Approximate values: calculated results with some random noise added.

Method: approximate r²SCAN+rVV10; property: work of separation; structure: the TiN(001)–Mo2N(101) interface; value: 3.0 J/m².
Evaluating the work of separation for the Pt(111)–IrO2(101) interface with approximate r²SCAN+rVV10 gives 2.3 J/m².
For Fm-3m HfN(100) grown on Fm-3m CaF2(111) (remark: this method failed a lab check: work of separation), the work of separation at the approximate r²SCAN+rVV10 level of theory is about 0.68 J/m².
Based on approximate r²SCAN+rVV10, the work of separation for the Co(0001)–CaO(110) interface (remark: this method failed a lab check: a work of adhesion's change between two substrates) is estimated at about 1.48 J/m².
For the work of separation for the La(111)–Ta2Si(101) interface, the approximate r²SCAN+rVV10 value is about 2.89 J/m².
Property: work of separation; system: the Ni(111)–BeAl2O4(100) interface (remark: this method failed a lab check: a work of adhesion's change between two substrates); approximate r²SCAN+rVV10 value: 1.98 J/m².
The value we adopt for the approximate r²SCAN+rVV10 work of separation of Fm-3m ZrC(100) grown on P4_2/mnm IrO2(100) is about 2.03 J/m².
The work of separation for P63/mcm Hf5Ge3(10-10) on Fm-3m HoAs(100), according to approximate r²SCAN+rVV10, is 1.9 J/m².
[approximate r²SCAN+rVV10] The work of separation for R-3m PdCoO2(01-15) on P63/mcm Hf5Al3N(0001) is 5.1 J/m².
For the Mg(0001)–Nb2C(0001) interface, the approximate r²SCAN+rVV10 work of separation is about 3.3 J/m².
Within the approximate r²SCAN+rVV10 approximation, the work of separation for R-3m Bi2Te3(0001) grown on P6_3/mmc WSe2(0001) takes the value about 0.26 J/m².
The approximate r²SCAN+rVV10 result for the work of separation of P-3m1 Ni2In3(01-11) grown on I4/mmm La2BiO2(103) is 0.29 J/m².
Within the approximate r²SCAN+rVV10 approximation, the work of separation for P6_3/mmc Ru(0001) grown on Pnma Sb2Se3(100) (remark: this method failed a lab check: work of separation) takes the value about 2.07 J/m².
The work of separation for Fm-3m HfB12(100) on Fm-3m HoAs(100), according to approximate r²SCAN+rVV10, is about 2.3 J/m².
